Estimates for ideal, clean interfaces

Cmcm ScSi(010) on a P-4m2 Ga2AsP(100) [zincblende (110)] substrate
functional: ML-estimated r2SCAN+rVV10
remark: this method failed a lab check: work of separation
work of separation: 1.65 J/m²

Fm-3m LaBi(100) on a Fm-3m PbS(100) substrate
functional: ML-estimated r2SCAN+rVV10
remark: this method failed a lab check: work of separation
work of separation: 0.77 J/m²

Im-3m W(110) on a R-3 CaSnO3(01-12) substrate
functional: ML-estimated r2SCAN+rVV10
remark: this method failed a lab check: work of separation
work of separation: 2.28 J/m²

Pbca ZnSb(001) on a Pmc21 AlGaN2(010) [wurtzite (10-10)] substrate
functional: ML-estimated r2SCAN+rVV10
work of separation: 1.05 J/m²

P-6m2 MoP(0001) on an I-42d CuPN2(110) substrate
functional: ML-estimated r2SCAN+rVV10
remark: this method failed a lab check: work of separation
work of separation: 3.42 J/m²

I4/mmm Sr4P2O(110) on a Fmmm Rb2P3(111) substrate
functional: ML-estimated r2SCAN+rVV10
work of separation: 0.54 J/m²

Im-3m Mo(111) on a Cmcm LaRh(010) substrate
functional: ML-estimated r2SCAN+rVV10
work of separation: 2.74 J/m²

Fm-3m ThP(100) on a Pca21 PtGeSe(010) substrate
functional: ML-estimated r2SCAN+rVV10
remark: this method failed a lab check: work of separation
work of separation: 1.41 J/m²